compound, space group, system, theory, remark, result
triclinic Gd(SeO3)F, "P-1, triclinic", -, ML-r²SCAN, -, electron effective mass m* 6.3 m_e
"Te-Se-Ge-Ga glass (14 at.% Se, 8 at.% Ge and 6 at.% Ga, balance Te)", -, -, ML-HSE, a learned potential made the glass, predicted bandgap energy with band tails omitted 1.30 eV
monoclinic K2N2O4·H2O, "C2/c, monoclinic", -, ML-r²SCAN, -, high-frequency dielectric constant 2.21
CrTi23O48, Pmmm, -, ML-r2SCAN+U and HSE06, -, total (electronic + ionic) dielectric constant 104
(101)-oriented triclinic Rb2MgWO2(PO4)2 surface, "P1, triclinic", -, ML-r²SCAN, -, E_surf 0.42 J/m²
hexagonal Sr6IrAs2, "P-62m, hexagonal", -, ML-r2SCAN+rVV10, -, predicted bandgap energy 0.00 eV
monoclinic Ba2MnO3, "C2/c, monoclinic", "Ba and Mn on each other's sites, charge: 0", ML-r2SCAN+U, -, antisite pair formation energy (nearby sites) 3.01 eV
ZnTe(110)/MgSc2S4(110) heterostructure, -, -, ML-r2SCAN+rVV10 with HSE06 band edges, -, VBO (film − the substrate) 1.65 eV
SrSn2As2(0001) on Te(10-10), -, -, ML-r2SCAN+rVV10 with HSE06 band edges, this method failed a lab check, n-type Schottky barrier 0.11 eV
Fe2TiSi, Fm-3m, "Rh on Si's site, in the growth that favours it most", ML-r2SCAN with HSE06 band edges, further charges may be stable, formation energy with the Fermi level at midgap 2.12 eV
NaCl·H2O, Pmma, -, ML-r2SCAN+rVV10, -, predicted bandgap energy 5.64 eV
"Te-W glass (38 at.% W, balance Te)", -, -, ML-r2SCAN+rVV10, a learned potential made the glass, mass per unit volume 8.35 g/cm^3
(01-13)-oriented trigonal Lu2CI2 surface, "P-3m1, trigonal", -, ML-r2SCAN+D4, -, E_surf 0.29 J/m²
MgBi2, I4/mmm, (103) surface, ML-r2SCAN+rVV10, -, workfunction 4.06 eV
rhombohedral CsBa3Cu3P3, "R3m, rhombohedral", -, ML-r2SCAN+rVV10, -, bulk modulus B0 30.0 GPa
YCuSe2, C2/m, Zr on Y's site, ML-DD-RSH-CAM, further charges may be stable, charge-state transition level (1+/0) referenced to the VBM 1.49 eV